Output of a DFT surrogate for real and hypothetical materials.

* In6MoO12 (R-3), point defect Sn_In: an ML model of the study of a defect (r2SCAN, against HSE06's band edges) (remark: further charges may be stable) defect's formation energy in mid-gap, under the growth that favours it -0.97 eV
* K2SeCl2F4 (I4/mmm), point defect V_F, growth conditions most conducive to defect formation: ML-r2SCAN with HSE06 band edges (remark: further charges may be stable) formation energy with Fermi level in mid gap 0.86 eV